# Approximate values from a learned model for real and hypothetical materials (not simulated directly)

With ML-r²SCAN, we obtain for Mg2BaAs2 [P-1] an elastic constant (C12) of 27 GPa.